- ZnSO3 [P21]: ML-r²SCAN Poisson ratio 0.281
- CaNi2Ge [R-3m]: ML-r²SCAN stiffness matrix element C12 82 GPa
- Ir3AsS6 [P41212]: ML-r2SCAN+rVV10 cohesive energy per atom 4.91 eV per atom
- TiCrRhAl [F-43m]: ML-r²SCAN √⟨v_F²⟩ 2.09 ×10⁵ m/s